Surrogate-model predictions for real and hypothetical materials (not first-principles results).

Calculations on a stack with a mixed oxide of thorium (75%) and promethium (25%) between amorphous SiO2 and amorphous HfO2 with ML-r²SCAN (remark: a learned potential made the glass; this method failed a lab check; the HfO2 is largely crystalline) yield a ΔVth of -0.42 V. With ML-r²SCAN, we obtain for amorphous SiO2/HfO2 with an oxide layer of 50% Al and 50% Ra (remark: a learned potential made the glass; this method failed a lab check; the HfO2 is largely crystalline) a ΔVth of -0.61 V. With ML-r²SCAN, we obtain for a stack with a mixed oxide of bismuth (75%) and holmium (25%) between amorphous SiO2 and amorphous HfO2 (remark: a learned potential made the glass; this method failed a lab check; the HfO2 is largely crystalline) a ΔVth of -0.64 V. Calculations on a stack with a mixed oxide of boron (75%) and tellurium (25%) between amorphous SiO2 and amorphous HfO2 with ML-r²SCAN (remark: a learned potential made the glass; this method failed a lab check; the HfO2 is largely crystalline) yield a ΔVth of -0.57 V. With ML-r²SCAN, we obtain for a stack with a mixed oxide of vanadium (75%) and niobium (25%) between amorphous SiO2 and amorphous HfO2 (remark: a learned potential made the glass; this method failed a lab check; the HfO2 is largely crystalline) a ΔVth of -0.24 V. With ML-r²SCAN, we obtain for amorphous SiO2/HfO2 with an oxide layer of 50% Po and 50% Ho (remark: a learned potential made the glass; this method failed a lab check; the HfO2 is largely crystalline) a ΔVth of -0.73 V. With ML-r²SCAN, we obtain for a stack with a mixed oxide of lanthanum (75%) and scandium (25%) between amorphous SiO2 and amorphous HfO2 (remark: a learned potential made the glass; this method failed a lab check; the HfO2 is largely crystalline) a ΔVth of -0.54 V. Calculations on a stack with a mixed oxide of gadolinium (50%) and strontium (50%) between amorphous SiO2 and amorphous HfO2 with ML-r²SCAN (remark: a learned potential made the glass; this method failed a lab check; the HfO2 is largely crystalline) yield a ΔVth of -0.86 V. Calculations on a stack with a mixed oxide of holmium (75%) and gadolinium (25%) between amorphous SiO2 and amorphous HfO2 with ML-r²SCAN (remark: a learned potential made the glass; this method failed a lab check; the HfO2 is largely crystalline) yield a ΔVth of -0.37 V. Calculations on amorphous SiO2/HfO2 with an oxide layer of 50% Sr and 50% Gd with ML-r²SCAN (remark: a learned potential made the glass; this method failed a lab check; the HfO2 is largely crystalline) yield a ΔVth of -0.86 V. With ML-r²SCAN, we obtain for amorphous SiO2/HfO2 with an oxide layer of 75% Tm and 25% Ge (remark: a learned potential made the glass; this method failed a lab check; the HfO2 is largely crystalline) a ΔVth of -0.22 V. With ML-r²SCAN, we obtain for amorphous SiO2/HfO2 with a dipole layer of Mo oxide (10.9×10¹⁴ cations/cm²) (remark: a learned potential made the glass; this method failed a lab check; the HfO2 is largely crystalline) a ΔVth of -0.25 V.